Every entry in this file is a machine-learned estimate of what the listed functional would return, not a calculated or measured result. Some random noise has been added.

The ML-estimated HSE incremental binding energy (separate cluster and interstitial minus the combined complex, all neutral) for Ge containing an interstitial O atom attached to the Sb4V cluster is 0.4 eV.
Modelling the Li_i–Co_i center in C (Fd-3m) with ML-estimated HSE, one finds that the binding energy (positive if they attract) (between neutral defects) is 3.4 eV.
For the complex binding energy for neutral pair from neutral constituents (positive = bound) of the Bi(Zr)–F(i) center in monoclinic zirconia (P21/c), ML-estimated HSE yields 3.8 eV.
Within the ML-estimated HSE approximation, the pairing energy (neutral pair from neutral constituents, positive if bound) for the manganese-sodium pair (MnMg–NaMg) in rock-salt MgO takes the value 5.50 eV.
The ML-estimated r²SCAN interface segregation energy for one Pt atom in an interstitial position at the interface between PtGe (MnP type) and Si(111) (remark: an idealized interface) is about -1.5 eV.
With ML-estimated r²SCAN, the segregation energy (dopant energy at the best interface site minus that inside the semiconductor) for a substitutional Se atom at the interface of IrO2 (rutile type) on Si(111) (remark: an idealized interface) is about -3.0 eV.
Next is a platinum–arsenic defect pair (Pt$_{\mathrm{i}}$–As$_{\mathrm{Si}}$) in diamond cubic silicon, where ML-estimated HSE puts the pair binding energy (neutral pair from neutral constituents, positive = bound) at about 0.6 eV.
